β-(AlxGa1−x)2O3 (x = 0.125)/β-Al0.75In0.5Ga0.75O3, strained to β-In0.5Ga1.5O3 (010)
functional: an ML model of a dielectric-dependent hybrid with spin–orbit coupling
remark: this method failed a lab check
conduction band offset Ec(β-Al0.75In0.5Ga0.75O3) − Ec(β-Al0.25Ga1.75O3): -0.08 eV